Estimates from a network trained on simulations.

Y4InSn6AsPd6 (P1, no. 1) / ML-r²SCAN / elastic constant C12: 73 GPa